# A fitted model's guesses for known or invented materials

When amorphous Fe77Ti23 oxide is calculated with ML-r2SCAN+rVV10 (remark: a learned potential made the glass), the mean coordination of the cations is 5.2.

When amorphous aluminum calcium zirconium zinc oxynitride (Ca/(Al+Ca+Zr+Zn) = 0.12, Zr/(Al+Ca+Zr+Zn) = 0.1, Zn/(Al+Ca+Zr+Zn) = 0.08, N/(N+O) = 0.4) is calculated with ML-r2SCAN+rVV10 (remark: a learned potential made the glass), the mean coordination of the cations is 4.5.

When a-Ge₀.₆₇W₀.₂₆Ti₀.₀₄Al₀.₀₃O₂.₂₄₅ is calculated with ML-r2SCAN+rVV10 (remark: a learned potential made the glass), the mean coordination of the cations is 4.4.

We ran ML-r2SCAN+rVV10 on a-Al₀.₄₈Ge₀.₃₂B₀.₂O₁.₆₆ (remark: a learned potential made the glass) and found that its mean coordination of the cations is 4.2.

When a-Lu₀.₇₂Al₀.₁₈Hf₀.₁O₁.₅₅ is calculated with ML-r2SCAN+rVV10 (remark: a learned potential made the glass), the mean coordination of the cations is 5.8.

We ran ML-r2SCAN+rVV10 on amorphous silicon aluminum yttrium oxynitride (Al/(Si+Al+Y) = 0.26, Y/(Si+Al+Y) = 0.17, N/(N+O) = 0.5) (remark: a learned potential made the glass) and found that its mean coordination of the cations is 4.5.

We ran ML-r2SCAN+rVV10 on a-Al₀.₇₈B₀.₁₄Ti₀.₀₈O₁.₅₄ (remark: a learned potential made the glass) and found that its mean coordination of the cations is 4.5.

We ran ML-r2SCAN+rVV10 on a-P₀.₄₄Hf₀.₃₂Ge₀.₂₄O₂.₂₂ (remark: a learned potential made the glass) and found that its mean coordination of the cations is 4.7.